Approximate values: calculated results with some random noise added.

Approximate r2SCAN predicts the metastable (0/-1) CTL above the VBM for a N(O)-H(i) pair in cubic Y2O3 (Ia-3, #206) to be 4.45 eV.
For the Sr(La) defect in rhombohedral LaAlO3, approximate PBE0 gives the (+1/0) CTL above the VBM as about 0.0 eV.
Question: For a H(i)-H(i) pair in HfZrO4 (Pc, #7, an ordered alloy), what is the metastable (0/-1) CTL above the VBM in approximate r2SCAN? Answer: 5.2 eV.
Our approximate r²SCAN (Ansatz, on a learned potential's structure, mesh ang: 32) estimate of the GB segregation energy E_seg per defect for a Σ19(331) grain boundary in Rh with F for its roomy atom is -2.77 eV.
The approximate r2SCAN grain-boundary segregation free energy ΔG_seg for germanium in ruthenium at 800 K is about -0.73 eV.
The approximate r2SCAN functional places the GB segregation energy E_seg per defect for a Σ = 7 (123) CSL boundary in copper decorated with S atoms in interstices 1 and 2 at -1.28 eV.
Approximate r2SCAN | Au(i) diffusion in polar orthorhombic HfO2 (triply positive) | barrier to migration in the [0 0 1] direction | about 1.97 eV
